Estimated by a model fitted to DFT

compound; space group; system; functional; binding energy with the Fermi level at mid-gap [eV]
monoclinic HfO2; P21/c; N_O-N_O complex; estimated HSE06; -0.29